AsBa4BrSe2 (space group #166), neutral Br vacancy, under bromine-rich conditions / ML-r2SCAN+rVV10 / E_form 4.38 eV
InScTa2 (space group #225), neutral Sc vacancy, under scandium-rich conditions / ML-DFT (r2SCAN) / E_form 1.73 eV